Surrogate-model predictions

surrogate r²SCAN gives diffusion of O-site N via O vacancies in wurtzite zinc(II) oxide (P63mc) (-1 charge state) a migration barrier of 2.64 eV.
estimated HSE06 predicts that As on N's site next to Na on B's site in BN (F-43m) has a pair binding energy (As_N^{1+} + Na_B^{0} -> (As_N–Na_B)^{1+}, positive = bound) of 3.59 eV.
surrogate HSE06 gives a defect pair of In-site Re and C in an interstitial position (Re_In–C_i) in cubic indium(III) phosphide (F-43m) a pair binding energy (EF at midgap, positive = bound) of 1.14 eV.
ML-HSE06 gives a defect pair of Hf-site Li and Hf-site Mg (Li_Hf–Mg_Hf) in monoclinic hafnium dioxide (P21/c) a pair binding energy (Li_Hf^{1-} + Mg_Hf^{2-} -> (Li_Hf–Mg_Hf)^{3-}, positive = bound) of 0.41 eV.
ML-HSE06 gives Sb on Zr's site next to Ta on Zr's site in ZrSiO4 (I41/amd) (remark: shallow levels aren't counted) a transition level ε(0/1−) measured from the VBM of 5.32 eV.
ML-predicted HSE06 gives N on O's site next to Ti on Hf's site in HfSiO4 (I41/amd) (remark: shallow levels aren't counted) a transition level ε(1+/0) measured from the VBM of 1.6 eV.
estimated HSE06 gives a defect pair of O-site F and O-site P (F_O–P_O) in monoclinic zirconium oxide a pair binding energy (F_O^{0} + P_O^{1-} -> (F_O–P_O)^{1-}, positive = bound) of 0.32 eV.
ML-HSE06 gives a defect pair of In-site Be and Fe in an interstitial position (Be_In–Fe_i) in cubic indium sesquioxide (remark: shallow levels aren't counted) a transition level ε(1+/0) measured from the VBM of 2.54 eV.